Compound  Space group  System  Theory  Remark  Result
Ir3Al on top of a-HfSiO4  -  -  ML-r²SCAN  a learned potential made the glass; this method failed a lab check  effective work function 4.7 eV
TaCrSi4  C2/m  -  ML-r²SCAN  -  estimated band gap 0.0 eV
La2NiO4  I4/mmm  (0 0 1) surface plane, from the bulk band edges  ML-r²SCAN+U  -  ionization energy 3.7 eV
Fm-3m LaMg3(100) on P42/mnm TiO2(100), fit 2  -  -  ML-r²SCAN+rVV10  this method failed a lab check  work of separation 1.8 J/m²